Surrogate-model predictions

ML-r²SCAN+rVV10 run on cubic Ir(111)/fluorite-type PtIn2(111) stack finished: ideal work of separation = 2.79 J/m2
ML-r²SCAN+rVV10 run on Pm-3n Mo3Ga(100) on R-3m PtCoO2(11-20) finished: ideal work of separation = 3.32 J/m2
ML-r²SCAN+rVV10 run on tetragonal Ga2Te5(100)/hexagonal InN(10-10) stack finished: ideal work of separation = 0.54 J/m2
ML-r²SCAN+rVV10 run on D03 LaMg3(110)/orthorhombic MgTe2O5(001) stack (remark: this method failed a lab check: work of separation) finished: ideal work of separation = 3.63 J/m2
ML-r²SCAN+rVV10 run on bcc Na(100)/L21 Co2FeSi(100) stack finished: ideal work of separation = 1.5 J/m2
ML-r²SCAN+rVV10 run on hexagonal VB2(10-11)/ZrSi2-type HfGe2(010) stack finished: ideal work of separation = 3.16 J/m2
ML-r²SCAN+rVV10 run on cubic LaRh2(111)/trigonal ZrTe2(0001) stack finished: ideal work of separation = 1.57 J/m2
ML-r²SCAN+rVV10 run on hexagonal Zn(0001)/cubic MgAg(110) stack finished: ideal work of separation = 1.64 J/m2
ML-r²SCAN+rVV10 run on tetragonal WSi2(110)/orthorhombic ScSi(010) stack finished: ideal work of separation = 2.95 J/m2
ML-r²SCAN+rVV10 run on tetragonal Ga2AsP(001) [zincblende (100)]/cubic LiCl(100) stack finished: ideal work of separation = 0.22 J/m2
ML-r²SCAN+rVV10 run on Fm-3m Ag(111) on I4/mcm CoSn2(100) finished: ideal work of separation = 1.57 J/m2
ML-r²SCAN+rVV10 run on monoclinic Sr2Ru3O10(10-1)/L21 Co2FeAl(100) stack finished: ideal work of separation = 4 J/m2
ML-r²SCAN+rVV10 run on WC-type MoP(10-11)/orthorhombic CaSO4(100) stack (remark: this method failed a lab check: work of separation) finished: ideal work of separation = 0.66 J/m2
ML-r²SCAN+rVV10 run on α-Ga(001)/tetragonal TiAl3(101) stack finished: ideal work of separation = 2.63 J/m2
ML-r²SCAN+rVV10 run on perovskite Ti3AlN(110)/Cu3Au-type PaIr3(110) stack finished: ideal work of separation = 7 J/m2
ML-r²SCAN+rVV10 run on P6/mmm YCo5(0001) on P63/mmc MnSb(10-10) finished: ideal work of separation = 2.77 J/m2
ML-r²SCAN+rVV10 run on wurtzite-stannite Cu2MgSiSe4(010)/monoclinic MgGeO3(11-1) stack finished: ideal work of separation = 0.69 J/m2
ML-r²SCAN+rVV10 run on Pnnm CrB4(101) on Im-3m Mo(111) finished: ideal work of separation = 4.36 J/m2
ML-r²SCAN+rVV10 run on hexagonal Mo2GaC(0001)/orthorhombic LaScO3(100) stack (remark: this method failed a lab check: work of separation) finished: ideal work of separation = 2.09 J/m2
ML-r²SCAN+rVV10 run on cubic LaPd3(100)/tetragonal Zr9S2(001) stack finished: ideal work of separation = 4.23 J/m2
ML-r²SCAN+rVV10 run on Fm-3m Ag(100) on I4/mcm Ir3Si(001) finished: ideal work of separation = 3.05 J/m2
ML-r²SCAN+rVV10 run on cubic Cs2SnCl6(110)/hexagonal CdS(11-20) stack finished: ideal work of separation = 0.17 J/m2
ML-r²SCAN+rVV10 run on Pm-3m Ni3Si(111) on P63/mmc La(0001) finished: ideal work of separation = 3.17 J/m2
ML-r²SCAN+rVV10 run on orthorhombic V3B4(001)/face-centered cubic Ag(100) stack finished: ideal work of separation = 3.63 J/m2
ML-r²SCAN+rVV10 run on tetragonal Hf3Si2(110)/hexagonal Ti3Se4(10-10) stack finished: ideal work of separation = 2.91 J/m2
ML-r²SCAN+rVV10 run on L21 Co2FeAl(100)/kagome CoSn(10-10) stack finished: ideal work of separation = 3.19 J/m2
ML-r²SCAN+rVV10 run on α-Ga(100)/hexagonal NbN(10-11) stack finished: ideal work of separation = 2.91 J/m2
ML-r²SCAN+rVV10 run on tetragonal Sn(100)/orthorhombic Ca3GeO(110) stack (remark: this method failed a lab check: work of separation) finished: ideal work of separation = 1.39 J/m2
ML-r²SCAN+rVV10 run on tetragonal Sr3Ti2O7(001)/tetragonal GeO2(100) stack finished: ideal work of separation = 0.58 J/m2
ML-r²SCAN+rVV10 run on monoclinic SrNb2O6(010)/tetragonal Ga2AsP(100) [zincblende (110)] stack finished: ideal work of separation = 0.61 J/m2
ML-r²SCAN+rVV10 run on tetragonal NbAs(001)/hexagonal TiSe(10-10) stack finished: ideal work of separation = 3.26 J/m2
ML-r²SCAN+rVV10 run on B2 TiRe(110)/skutterudite CoSb3(110) stack (remark: this method failed a lab check: work of separation) finished: ideal work of separation = 3.5 J/m2